Machine-learning estimates, not calculations

tetragonal BaNb7O9(001) on a fcc Ag(110) substrate / surrogate r²SCAN+rVV10 / ideal work of separation (W_sep): 1.06 J/m2
hexagonal Nb2GaC(0001) on a marcasite-type CuSe2(001) substrate / surrogate r²SCAN+rVV10 / ideal work of separation (W_sep): 4.02 J/m2